Neural-network predictions for known or invented materials (not calculations):

Within ML-r²SCAN+rVV10, Cd2Cl6HgPt3Se6 (P-31m) is found to have an E_form of -0.75 eV atom⁻¹.
Within ML-r²SCAN, Rb4MgMo3O12 (rubidium magnesium molybdenum oxide) (P-1) is found to have an electron band mass of 14.4 m_0.
Within ML-r²SCAN with HSE06 band edges, a vanadium substitutional on Sn in Sr2Sn intermetallic (Pnma) (in the growth environment that most promotes this defect) (remark: further charges may be stable) is found to have a ΔH_f (E_F = E_VBM + E_g/2) of 1.17 eV.
A (001)-oriented surface of AlMoO4 (aluminum molybdenum oxide) (Cmmm) (from the bulk band edges) was studied in ML-HSE, where its E_vac − E_VBM equals 6.56 eV.
A (112)-oriented surface of Sc2Ni2SnTe (scandium nickel tin telluride) (P-4m2) (from the bulk band edges) was studied in ML-HSE, where its E_vac − E_VBM equals 3.99 eV.
Within an ML model of a dielectric-dependent hybrid + spin-orbit coupling, the KNbO3/SrHf0.5Zr0.5O3 heterojunction on Ba0.5Sr0.5HfO3(001) (remark: this method failed a lab check) is found to have a VBO (KNbO3 − SrZr0.5Hf0.5O3) of 0.78 eV.
Within ML-r²SCAN, La15LuO24 (lanthanum lutetium oxide) (C2) (for T = 300 K) is found to have a κ_lat without phonon-isotope scattering of 5.6 W/mK.
tetragonal Ta5Si3(110) on trirutile MgTa2O6(100) was studied in ML-r²SCAN+rVV10 with HSE06 band edges (remark: this method failed a lab check), where its electron Schottky barrier equals 0.54 eV.